Read every value below as a machine-learned estimate of what the stated method would give, not as a calculation or measurement. Some random noise has been added.

Entry for the first-neighbour pair formed by a substitutional Pd atom and the Al interstitial in germanium: estimated HSE06 neutral-pair binding energy = 2.9 eV.
For germanium containing the Bi_Ge substitutional defect and interstitial C as nearest neighbours, estimated HSE06 gives the pair binding energy (neutral charge states, negative if unbound) as about 0.8 eV.
Q: What is the estimated HSE06 pairing energy (isolated neutral defects minus neutral pair, positive if bound) for interstitial Al with the Cl interstitial as its nearest neighbour in silicon? A: 0.6 eV.
The estimated HSE06 prediction for the binding energy of the added interstitial of a single N interstitial trapped by the vacancy-centred In4V cluster in silicon (remark: all defects neutral) is about 2.2 eV.
Q: What is the estimated HSE06 binding energy (cost of moving the two defects far apart, all species neutral) for one Zr atom in an interstitial position and interstitial C on neighbouring sites in SiGe? A: 1.53 eV.
In estimated HSE06, the binding energy associated with the 1NN complex of a single H interstitial with Pd occupying one Si site in SiGe (F-43m) (remark: all defects neutral) is 2.3 eV.
Estimated HSE06 puts the pair dissociation energy (energy needed to split the neutral pair into isolated neutral defects) for a complex of Cr on the Ge sublattice and Ga occupying one Ge site at nearest-neighbour separation in Ge at 0.09 eV.
